Surrogate-model predictions for possibly hypothetical materials.

Task: estimate the ML-r2SCAN+rVV10 result for V<sub>3</sub>B<sub>2</sub>(100) on CdO(100) (remark: this method failed a lab check).
Answer: ideal work of separation 3.33 J/m²

Q: What does ML-r2SCAN+rVV10 give for Au(111) on Cu<sub>2</sub>ZnSnS<sub>4</sub>(001), lattice match 3 (remark: this method failed a lab check)?
A: The ideal work of separation is 1.22 J/m².

Task: estimate the ML-r2SCAN+rVV10 result for GaS(0001) on YPd<sub>3</sub>(110) (remark: this method failed a lab check).
Answer: ideal work of separation 1.10 J/m²

Q: What does ML-r2SCAN+rVV10 give for trigonal GeO<sub>2</sub>(10-10) on BaNbO<sub>3</sub>(111) (remark: this method failed a lab check)?
A: The ideal work of separation is 3.92 J/m².